Cu₂SnS₃ (010) with a Nb₃B₂ (110) overlayer by ML-r2SCAN+rVV10 (remark: this method failed a lab check) => work of separation 3.40 J/m²
C₅CuGe₃TiW₄ (space group I4/mmm), (105) face by ML-r2SCAN => surface energy 1.74 J/m²